Estimates for ideal, clean interfaces

Crystal	Method	Remark	Work of separation [J/m²]
tetragonal Nb$_4$N$_5$ (100) with a γ′-Cu$_3$Al (021) overlayer	surrogate r2SCAN+rVV10	-	2.13
cubic YB$_6$ (111) with a hexagonal ZrNi$_3$ (10$\bar{1}$0) overlayer	surrogate r2SCAN+rVV10	-	3.3
cubic SrHg (111) with a cubic Mo$_3$Si (110) overlayer	surrogate r2SCAN+rVV10	-	2.38
cubic CdTe (111)B with a bcc Nb (111) overlayer	surrogate r2SCAN+rVV10	this method failed a lab check: work of separation	2.44
fcc Pd (100) with a fcc Rh (100) overlayer	surrogate r2SCAN+rVV10	-	5.11
trigonal SrMg$_2$Sb$_2$ (0001) with a NiAs-type RhTe (10$\bar{1}$0) overlayer	surrogate r2SCAN+rVV10	this method failed a lab check: work of separation	0.58
cubic ZrRu (100) with a rhombohedral Ni$_3$C (10$\bar{1}$4) overlayer	surrogate r2SCAN+rVV10	-	4.9
cubic IrP$_3$ (100) with an orthorhombic InS (100) overlayer	surrogate r2SCAN+rVV10	-	0.48
P-3m1 BaMg2P2(0001) on Cmcm CsCuO(110)	surrogate r2SCAN+rVV10	-	0.45
cubic Si (111) with a fcc Cu (111) overlayer	surrogate r2SCAN+rVV10	this method failed a lab check: work of separation	3.04
cubic NiAl (110) with a trigonal HfTe$_2$ (0001) overlayer	surrogate r2SCAN+rVV10	-	0.56
hexagonal Pd$_2$Si (11$\bar{2}$1) with a hexagonal Ru (0001) overlayer	surrogate r2SCAN+rVV10	-	4.32